ML estimates for known or invented materials (not calculations)

When the ruthenium(10-10)/molybdenum disulfide monolayer junction is calculated with ML-r2SCAN+rVV10 with HSE06 band edges (remark: this method failed a lab check), the electron barrier is 0.83 eV.